# A fitted model's guesses for real and hypothetical materials (not calculations)

With ML-r²SCAN+rVV10, we obtain for amorphous silicon-arsenic-antimony (42 at.% Si, 27 at.% As and 31 at.% Sb) (remark: a learned potential made the glass) a formation energy of 0.12 eV/atom.